# Predictions of a model fitted to DFT for known or invented materials

| Crystal | Space group | Case | Functional | Remark | Result |
|---|---|---|---|---|---|
| KTaO₃/K₀.₅Na₀.₅TaO₃ heterojunction (substrate: SrTiO₃(001)) | - | - | an ML model of a dielectric-dependent hybrid + spin-orbit coupling | this method failed a lab check | ΔEv (first layer relative to the second layer) -0.02 eV |
| Ta2Ru3Pt | R-3m | - | ML-DFT (r2SCAN) | - | formation enthalpy -0.27 eV atom⁻¹ |
| Be1 O2 V1 | P3m1 | 300 K | ML-r2SCAN+U | - | lattice thermal conductivity κl in the absence of isotopic disorder 46 W/m·K |
| AlSb/InGaP (In fraction 0.75) heterojunction (substrate: InAs₀.₉₃₇₅Sb₀.₀₆₂₅(001)) | - | - | ML-HSE06 + spin-orbit coupling | this method failed a lab check | ΔEv (first layer relative to the second layer) 0.32 eV |
| Pd2 Rh1 Y1 | Fm-3m | (111) facet | ML-DFT (r2SCAN) | - | E_vac − EF 3.87 eV |
| NaCeS2 | R-3m | Zr on Ce's site | ML-DD-RSH-CAM | further charges may be stable | (1+/0) level relative to the valence band maximum 2.80 eV |
| F1 Ge6 Tl10 | I-42m | - | ML-DFT (r2SCAN) | - | formation enthalpy -0.07 eV atom⁻¹ |
| amorphous Fe37Hf32La31 oxide | - | - | ML-DFT (r2SCAN) | a learned potential made the glass | dielectric constant κ (static) 20.1 |
| As1 Ca3 La1 Se1 Te2 | R3m | neutral V_Se, at the Se-rich extreme | ML-r2SCAN+rVV10 | - | formation energy 5.20 eV |
| orthorhombic HoRhO₃ | - | - | ML-r2SCAN+U+rVV10 | - | bulk modulus B 220 GPa |
| Ag1 In2 Na1 Te7 Zn3 | P1 | - | ML-r2SCAN and r2SCAN+rVV10 | - | static dielectric constant κ 10.7 |
| Bi (0001)/BN (0001) (layered boron nitride structure) interface | - | - | ML-r2SCAN+rVV10 | this method failed a lab check | W_sep 0.28 J/m2 |
| As1 Ba6 S4 | Cmcm | - | ML-r2SCAN+rVV10 | - | plasma frequency 0.65 eV |
| ZnGe2AsPI2Cl2 | P212121 | - | ML-DFT (r2SCAN) | - | formation enthalpy -0.56 eV atom⁻¹ |
| Ba2MnVP4O15 | C2/c | at 300 K | ML-r2SCAN+U | - | lattice thermal conductivity κl in the absence of isotopic disorder 1.60 W/m·K |
| film of tetragonal TaO₂ (110) on cubic InP (111)A, coincidence cell 2 | - | - | ML-r2SCAN+rVV10 | this method failed a lab check | W_sep 1.04 J/m2 |
| Tl(0001) on MoN(10−10) (δ-MoN structure) | - | - | ML-r2SCAN+rVV10 | this method failed a lab check | W_sep 1.03 J/m2 |
| FeB4 on CdS(000-1) | - | - | ML-DFT (r2SCAN) | - | specific interfacial energy 1.66 J/m2 |
| C₁₆H₁₆N₂O₂Se₂ | C2/c | - | ML-r2SCAN+rVV10 | - | formation enthalpy -0.09 eV atom⁻¹ |
| amorphous Ta87Ti7Hf6 oxide | - | - | ML-r2SCAN+rVV10 | a learned potential made the glass | formation energy per atom -3.08 eV atom⁻¹ |
| Mn1 Sn1 Zn2 | Cmcm | (010) facet | ML-RPBE | - | ΔE_O (RPBE) 0.17 eV |
| TaIr3 on GaAs(110) | - | - | ML-DFT (r2SCAN) | - | specific interfacial energy 1.29 J/m2 |
| Co3Ru | Cmcm | (010) surface | ML-DFT (r2SCAN) | - | surface energy 2.32 J/m2 |
| Ga12 Mg1 Zn6 | R-3 | - | ML-DFT (r2SCAN) | - | estimated VBM–CBM gap 0.00 eV |